compound & symmetry & system & functional & remark & result \\
\hline
K$_{2}$ZrSi$_{3}$O$_{9}$ & P6$_{3}$/m & F on the O site (F$_{O}$) & ML-HSE06 & further charges may be stable & trap level E$_{t}$ − E$_{v}$ (0/-) 5.87 eV \\
ZnFe$_{2}$O$_{2}$F$_{4}$ & P4$_{2}$/mnm & - & ML-r²SCAN+U+rVV10 & - & bulk elastic modulus 145 GPa \\
PtTi$_{2}$O$_{6}$(10$\bar{1}$0) slab & P$\bar{6}$m2 & - & ML-r2SCAN & - & VBM depth below vacuum 6.94 eV \\
Zr4MoC4N & P63/mmc & (10-11) surface & ML-r2SCAN & - & work function 3.65 eV \\